Crystal; Space group; Case; Functional; Remark; Result
Pt(100)/1L ZrSe3 junction; -; -; ML-r2SCAN+rVV10 with HSE06 band edges; this method failed a lab check; n-type Schottky barrier 0.3 eV
Sr2Ni4InAl3; P-4m2; -; ML-r2SCAN; -; Drude plasma frequency 4.5 eV
AgGeF3; P1, no. 1; -; ML-PBEsol+U; -; static ε_r 10
(131) BaNiTa4O12 surface; Cmmm, no. 65; -; ML-r2SCAN; -; ionisation energy 6.4 eV
CdCuGe2O6; P2_1/c, no. 14; -; ML-r2SCAN+U; -; bulk modulus B_0 108 GPa
rhombohedral KSmS2(10-14) on tetragonal CuGaS2(110); -; -; ML-r2SCAN+rVV10; this method failed a lab check; ideal work of separation (W_sep) 0.6 J/m²
TaN(100)/1L MoSSe (Se side down) junction; -; -; ML-r2SCAN+rVV10; -; unrelaxed W_sep 1.2 J/m²
Y2Ge3Sn; P-1; -; ML-r2SCAN; -; enthalpy of formation -0.6 eV/atom
glassy TaNbBaOx (Ta:Nb:Ba = 49:47:4); -; -; ML-r2SCAN+rVV10; a learned potential made the glass; ΔE_form -3.0 eV/atom
cubic V3Si(100) on cubic Mg3P2(110); -; -; ML-r2SCAN+rVV10; this method failed a lab check; ideal work of separation (W_sep) 2.3 J/m²
CoRh2Se4; P2_13, no. 198; -; ML-HSE06; -; ion-clamped dielectric constant 17
interface between Fe(110) and Si-terminated CoSi(111) (FeSi type); -; -; ML-r2SCAN+rVV10; this method failed a lab check; separation work 4.1 J/m²
glassy TiGeAlOx (Ti:Ge:Al = 41:36:23); -; -; ML-r2SCAN+rVV10; a learned potential made the glass; elastic modulus 96 GPa
C19H15NO5; P-1; -; ML-r2SCAN; -; predicted band gap 2.4 eV
BaHf0.5Ti0.5O3/SrZrO3 on Ba0.5Pb0.5SnO3(001); -; -; an ML model of a dielectric-dependent hybrid with spin–orbit coupling; this method failed a lab check; ΔE_c (SrZrO3 relative to BaHf0.5Ti0.5O3) 1.3 eV
La2Pt; P4/nmm, no. 129; neutral missing lanthanum atom (v_{La}), La-rich; ML-r2SCAN; -; E_form 1.5 eV
MgUH2Br4; P-6m2, no. 187; -; ML-HSE06; -; predicted band gap 2.8 eV
NbSbF10; P-1, no. 2; Nb_Sb + Sb_Nb antisite pair, charge: 0; ML-r2SCAN+rVV10; -; energy cost of swapping two nearby atoms 0.3 eV
glassy SiTaOx (Si:Ta = 52:48); -; -; an ML model of a learned potential; -; mass density 4.4 g/cm^3
Ba6Sb3P; P21/c; (10-1) surface, from the bulk band edges; ML-HSE06; -; ionisation energy 3.2 eV
Nb(110) on ZnTiO3(0001) (ilmenite structure); -; -; ML-r2SCAN+rVV10; this method failed a lab check; separation work 2.0 J/m²
C7H8N4S; P21; -; ML-r2SCAN; -; effective mass of electrons 5 m₀
interface between Ir(111) and Mo2C(110) (ζ-Fe2N type); -; -; ML-r2SCAN+rVV10; this method failed a lab check; separation work 4.7 J/m²
ScBO3; R-3c; F on O's site; ML-HSE06; further charges may be stable; trap level E_t − E_v (+1/0) 5.6 eV